Machine-learning estimates, not calculations

| formula | symmetry | system | method | remark | result |
|---|---|---|---|---|---|
| wurtzite GaN | - | carbon substituting for gallium paired with a niobium atom occupying a gallium site | surrogate HSE06 | shallow levels aren't counted | (+3/+2) level measured from the valence band maximum 1.79 eV |
| monoclinic HfO2 | P21/c | Si_Hf substitution beside Se replacing an O atom | ML-predicted HSE06 | shallow levels aren't counted | 0/-2 level, VBM-referenced 5.18 eV |
| θ-Al2O3 | - | substitutional O on the Al sublattice paired with the Al vacancy | ML-predicted HSE06 | shallow levels aren't counted | position of the +2/+1 level above the VBM 0.24 eV |
| zircon-type HfSiO4 | - | Ti occupying one Si site next to one Cu atom in place of a host Si atom | ML-HSE06 | shallow levels aren't counted | ε(+2/+1) − E_V 0.03 eV |
| wurtzite ZnO | - | Na_Zn substitution beside substitutional Ca on the Zn sublattice | ML-HSE06 | shallow levels aren't counted | ε(0/-1) − E_V 0.15 eV |
| cubic BN | - | C on B's site next to interstitial Co | ML-HSE06 | shallow levels aren't counted | ε(0/-1) − E_V 5.31 eV |
| bixbyite Sc2O3 | - | P-on-O substitution and a single Sn atom replacing Sc on neighbouring sites | estimated HSE06 | shallow levels aren't counted | +6/+4 ionization level above the VBM 1.75 eV |
| 4H-SiC | P63mc | C at a site normally held by Si paired with Se substituting for Si at nearest-neighbour distance | ML-HSE06 | shallow levels aren't counted | position of the +2/+1 level above the VBM 1.66 eV |
| cubic In2O3 | - | Be on the In sublattice immediately neighbouring substitutional Zn on the In site | ML-HSE06 | shallow levels aren't counted | +1/0 level, VBM-referenced 0.89 eV |
| diamond cubic Si | - | interstitial Co as a nearest neighbour of interstitial Na | surrogate HSE06 | shallow levels aren't counted | +2/+1 ionization level above the VBM 0.71 eV |
| quartz-type GeO2 | - | first-neighbour pair formed by Zn at a site normally held by Ge and Ti on the Ge sublattice | surrogate HSE06 | shallow levels aren't counted | transition level for +2/+1 relative to the VBM 0.12 eV |
| low quartz (SiO2) | - | first-neighbour pair formed by the Y-on-Si substitution and one C atom in place of a host O atom | surrogate HSE06 | shallow levels aren't counted | -1/-2 charge-state transition energy above the VBM 5.83 eV |
| anatase TiO2 | I41/amd | Cu on Ti's site next to Mg on Ti's site | surrogate HSE06 | shallow levels aren't counted | transition level above valence band (-1/-3) 1.46 eV |
| InGaZnO4 | P2/m | Sc occupying one In site in the first coordination shell of Li occupying one Zn site, an ordered alloy | ML-estimated HSE06 | shallow levels aren't counted | ε(+1/0) referenced to the valence band edge 0.24 eV |
| tetragonal SrTiO3 | - | one H atom in an interstitial position as a nearest neighbour of interstitial C | ML-HSE06 | shallow levels aren't counted | E(+1/0) − E_VBM 3.06 eV |
| orthorhombic Si2N2O | - | Cu on the Si site paired with a W atom occupying a Si site | surrogate HSE06 | shallow levels aren't counted | ε(+1/0) above the valence band maximum 1.45 eV |